# Learned estimates of DFT results for materials that may not exist

molybdenum digermanide (001) surface (space group I4/mmm, no. 139) by ML-DFT-r2SCAN => WF 4.57 eV
monolayer antimony telluride in contact with palladium (100) by ML-r²SCAN+rVV10 with HSE06 band edges (remark: this method failed a lab check) => n-type Schottky barrier 0.03 eV
AgTi2Te4 (space group P-1) by ML-r²SCAN+rVV10 => modulus of elasticity in shear 22.2 GPa
P4/mmm NbRu(110) on Pnma LaAsTe(001) by ML-r²SCAN+rVV10 with HSE06 band edges (remark: this method failed a lab check) => n-type Schottky barrier 0.02 eV
MnCo7Zn3Al3 (space group R3, no. 146) by ML-DFT-r2SCAN => modulus of elasticity in shear 86 GPa
amorphous Se0.57Ge0.29Si0.14 by ML-r²SCAN+D3 (remark: a learned potential made the glass) => predicted electronic band gap ignoring tail states 1.80 eV
MoBiOF9 (space group P21/c) by ML-r²SCAN and r²SCAN+rVV10 => electronic dielectric constant 2.47
Y3IrO6 (space group R-3, no. 148) by ML-DFT-r2SCAN (remark: without LO-TO splitting) => highest phonon wavenumber at q = 0 (without LO–TO splitting) 642 cm-1
LiYW2O8 (space group Cc) by ML-DFT-r2SCAN => electron effective mass 5.2 m_e
CaBe5Al2S9 (space group C2/m, no. 12) by ML-DFT-HSE06 => predicted E_gap 3.44 eV
YLF (101)–osmium (0001) interface by ML-r²SCAN+rVV10 (remark: this method failed a lab check) => work of separation 0.53 J/m²
crystalline TlTaAs2/a-Al2O3 interface by ML-DFT-r2SCAN (remark: a learned potential made the glass) => unrelaxed work of separation 0.66 J/m²
amorphous silicon-boron-nitrogen-hydrogen (21 at.% Si, 53 at.% B, 6 at.% N and 20 at.% H, 2.221 g/cm3) by ML-r²SCAN+rVV10 (remark: a learned potential made the glass) => ΔEf 0.07 eV/atom
Ba2In2Se5 (space group Pbca, no. 61) by ML-DFT-r2SCAN => isotropic average of the lattice thermal conductivity tensor at 300 K without isotopic disorder (phonon Boltzmann equation, r2SCAN meta-GGA) 0.75 W m-1 K-1
K6NpO6 (space group R-3, no. 148) by ML-G0W0 with spin-orbit coupling => predicted E_gap 4.55 eV
Rb2YSbS4 (space group R-3m, no. 166) by ML-DFT-r2SCAN => B0 44.4 GPa